Machine-learning estimates, not calculations

Formula & Space group & System & Functional & Remark & Result \\
\hline
monoclinic HfO2 & P21/c & 1NN complex of N at an interstitial site with an interstitial N atom & estimated HSE06 & shallow levels aren't counted & +2/0 ionization level above the VBM 2.35 eV \\
wurtzite ZnO & - & Ca at a site normally held by Zn and an extra Li atom between lattice sites side by side & estimated HSE06 & - & binding energy (positive if they attract) (Fermi level at the conduction band's bottom) 0.06 eV \\
tetragonal SrTiO3 & - & C on Sr's site next to Si on Sr's site & ML-estimated HSE06 & shallow levels aren't counted & transition level above valence band (+5/+4) 0.33 eV \\
4H-SiC & P63mc & chlorine in place of one carbon atom paired with scandium substituting for silicon & ML-HSE06 & shallow levels aren't counted & E(+1/0) − E_VBM 2.6 eV \\
bulk hexagonal BN & - & single Si atom replacing N next to Be occupying one B site & surrogate HSE06 & shallow levels aren't counted & E(+3/+2) − E_VBM 0.78 eV \\
monoclinic ZrO2 & - & interstitial potassium next to a sodium atom at an interstitial site & ML-HSE06 & - & neutral binding energy 0.54 eV \\
β-Si3N4 & - & 1NN complex of Si at a site normally held by N with a single Na atom replacing Si & surrogate HSE06 & - & binding energy (positive if they attract) (Fermi level at the conduction band's bottom) -0.62 eV \\
hafnon, HfSiO4 & - & Mg substituting for Si as a nearest neighbour of substitutional Mn on the Si site & ML-HSE06 & - & binding energy of the complex formed via Mg_Si(+1) + Mn_Si(+2) → Mg_Si–Mn_Si(+3) 0.08 eV \\
θ-Al2O3 & - & I in interstitial configuration with charge -1 & ML-r2SCAN & - & activation energy for migration 1.07 eV \\
HfZrO4 & Pc & Sb at a Hf site next to Se at an O site, an ordered alloy & ML-estimated HSE06 & - & complex binding energy, Sb_Hf(+1) + Se_O(0) → Sb_Hf–Se_O(+1) 0.52 eV \\
SiGe, ordered as zinc blende (the real alloy is random) & - & single O interstitial and a single Sc atom replacing Ge side by side & estimated HSE06 & - & binding energy (positive if they attract) (Fermi level at mid-gap) 0.53 eV \\
zinc-blende GaSb & F-43m & nearest-neighbor pair of a chlorine atom at an interstitial site and a Mn_Ga substitution & ML-estimated HSE06 & shallow levels aren't counted & position of the +1/0 level above the VBM 0.05 eV \\
GaN & - & vacancy-mediated Cu_Ga (V_Ga partner) [-5], wurtzite & ML-HSE06 & - & migration barrier 2.08 eV \\
diamond (C) & - & extra, interstitial fluorine atom beside a Pt_C substitution & surrogate HSE06 & - & binding energy (positive if they attract) (Fermi level at the valence band's top) 3.41 eV \\
α-quartz SiO2 & - & V_Si-K_i complex & ML-estimated HSE06 & - & reaction energy gain for v_Si(-3) + K_i(+1) → v_Si–K_i(-2) 5.12 eV \\
fluorite CaF2 & - & single Te atom replacing F paired with the Na_Ca substitutional defect at nearest-neighbour distance & ML-predicted HSE06 & shallow levels aren't counted & transition level below conduction band (-1/-2) 4.42 eV \\